Estimated by a model fitted to DFT

surrogate HSE gives La on Hf's site next to interstitial Mn in HfO2 (Pca21) (remark: shallow levels aren't counted) a double acceptor level (−2/−1) below Ec of 1.37 eV.